Compound; Space group; System; Functional; Ionization potential [eV]
Y2NiO4; P42/ncm; (100) surface, from the bulk band edges; ML-r²SCAN+U; 5.26